cubic Si7Sn5Bi8Ir6Pt35 (P23) was studied in ML-PBEsol+SOC, where its resistivity ρ at 300 K equals 68 μΩ cm.

Ca16Al13 (Pmmm) was studied in ML-r²SCAN, where its formation enthalpy equals -0.2 eV atom⁻¹.

Within ML-HSE06, MgTiSiNi2 (P-1) is found to have a predicted VBM–CBM gap of 0.0 eV.

Within ML-r²SCAN, crystalline Zr3HfN4 on an a-Al2O3 substrate (remark: a learned potential made the glass) is found to have an unrelaxed work of separation of 1.3 J m-2.

β-Al0.5In0.5GaO3/β-Ga2O3 on β-Al0.75In0.5Ga0.75O3(001) was studied in an ML model of a dielectric-dependent hybrid+SOC (remark: this method failed a lab check), where its Ev(first layer) - Ev(second layer) equals 0.1 eV.

a-Si0.92Sc0.08OxNy (N/(N+O) = 0.23) was studied in an ML model of a learned potential, where its mass density ρm equals 2.5 g/cm3.

Within ML-r2SCAN+rVV10 on a learned potential's paths, Ag migration by the interstitial mechanism in AgGaTe2 (I-42d) (charge: 1, path: the easiest) is found to have an E_mig of 0.1 eV.

Within ML-r2SCANh, TiSnO4 (Cmmm) (remark: without LO-TO splitting) is found to have a maximum zone-center phonon frequency (no LO-TO splitting) of 798 cm⁻¹.

Interstitial Cd (Cd_i) diffusion in cubic ordered Mg0.25Cd0.75S (P-43m) (ion charge: 2, path: the easiest) was studied in ML-r2SCAN+rVV10 on a learned potential's paths, where its E_mig equals 0.6 eV.

Within ML-r²SCAN, orthorhombic Pb5Au3Ni2Y5 (Imm2) is found to have a compression modulus of 81 GPa.

Within ML-r2SCAN+rVV10, the single-layer SnSe2/Ag (100) interface is found to have an unrelaxed work of separation W_sep of 1.1 J m-2.

The neutral point defect V_Br in monoclinic potassium germanium tribromide (P2_1/m) (Br-rich conditions) was studied in ML-r2SCAN+rVV10, where its defect formation enthalpy ΔHf equals 2.7 eV.